ML-r²SCAN predicts that SrLa2Ni (P4/mmm) has an absorption of a small sphere in water (400 to 700 nm) of 24.4 μm²/μm³.

ML-r²SCAN predicts that CoNiTi (I4mm) has an absorption of a small sphere in water (400 to 700 nm) of 8.34 μm²/μm³.

ML-r²SCAN gives BaPd2Rh (R-3m) an absorption of a small sphere in water (400 to 700 nm) of 17.0 μm²/μm³.

ML-r²SCAN gives Hf2NiPt (P4/mmm) an absorption of a small sphere in water (400 to 700 nm) of 21.1 μm²/μm³.